Throughout this document, values are a machine-learned model's estimates of what the named functional would produce, not calculations or measurements. Some random noise has been added.

Applied to an interstitial B atom at the Si(110) face beneath a layer of Pt₃In (relaxed from COD 9009698) (remark: an idealized interface), surrogate r2SCAN gives the interfacial segregation energy (energy at the preferred interface site, taking the semiconductor interior as zero) as -2.6 eV.
Question: For Ag(001) deposited over 6.2 atoms/nm² of Cr on Si-ended V₃Si(111) (remark: not checked against measurements), what is the work of separation after relaxation in surrogate r2SCAN? Answer: about 2.3 J/m².
Using surrogate r2SCAN, we find that the minimum segregation energy (interface minus semiconductor interior, at the most favourable site) for Pt₃In on Si(110) with the C interstitial at the interface (remark: an idealized interface) is -1.5 eV.
As for rutile-type GeO₂(100) coated with Au(001), with S at 2/3 monolayer coverage at the boundary (remark: this method failed a lab check: a work of adhesion's change between two substrates), the relaxed interfacial work of separation with surrogate r2SCAN+rVV10 comes out at about 0.6 J/m².
If you need the interfacial work of separation for the Ba(110)/Ta₂C(01-11) junction incorporating 12.2 O atoms per square nanometre (remark: not checked against measurements), surrogate r2SCAN gives 3.24 J/m².
Q: What is the surrogate r2SCAN interface segregation energy for Zn occupying one Si site at an interface site in the Mo (bcc)/SiGe(100) stack (remark: an idealized interface)? A: -1.41 eV.
We report the surrogate r2SCAN relaxed work of adhesion for Co(0001) on VB(111) with N at an areal density of 5.7 nm^-2 where the two meet (remark: not checked against measurements) as 3.80 J/m².
When an overlayer of Ag(001) on α-cristobalite-type SiO₂(111) with an amount of F equivalent to 1 ML at the buried interface (remark: this method failed a lab check: a work of adhesion's change between two substrates) is treated with surrogate r2SCAN+rVV10, the relaxed work of separation (cost per unit area of detaching the film, with the impurity on the more favourable face) is 0.9 J/m².
Surrogate HSE06 puts the complex binding energy for neutral pair from neutral constituents (energy cost of separating the pair) for a defect pair of a tungsten interstitial and a strontium atom occupying a silicon lattice site in zincblende SiGe (F4̄3m, an ordered alloy) at 2.5 eV.
Surrogate HSE06 binding energy (positive if they attract) (between neutral defects) for Sn on Si's site next to interstitial Nb in diamond cubic Si (Fd-3m): about 0.4 eV.
If surrogate HSE06 is used for a substitutional yttrium impurity adjacent to a substitutional carbon impurity (Y_Si–C_Si) in diamond cubic Si, the resulting binding energy (isolated defects minus complex) for neutral pair from neutral constituents is about 1.57 eV.
The surrogate r2SCAN segregation energy for the Be_Si substitutional defect at the interface of Mo₃P on Si(111) (remark: an idealized interface) is -1.68 eV.
Surrogate r2SCAN+rVV10 predicts the interfacial work of separation (both surfaces relaxed, impurity retained by the one that binds it more strongly) for an overlayer of Pt(001) on ZrSiO₄(100) with Cl at 11.4 atoms per nm² at the buried interface (remark: this method failed a lab check: a work of adhesion's change between two substrates) to be about 0.3 J/m².
For a substitutional Na dopant paired with a C interstitial in Si, we find the surrogate HSE06 binding energy for neutral defects (energy released on pairing) to be 3.25 eV.
The short answer is that the surrogate HSE06 trapping energy (energy released when the neutral cluster binds one more neutral interstitial) for the complex formed when interstitial Zn joins the dopant-decorated vacancy Ga4V in diamond-cubic Ge (Fd-3m) is 3.0 eV.
The surrogate r2SCAN segregation energy for Bi substituting for Ge at the boundary between Ge(111) and a film of TiSi₂ (remark: an idealized interface) is about -1.8 eV.
